Surrogate-model predictions

According to surrogate HSE06, interstitial Na next to an O interstitial in monoclinic HfO2 (P21/c) (remark: shallow levels aren't counted) has a +2/+1 ionization level above the VBM of 0.6 eV.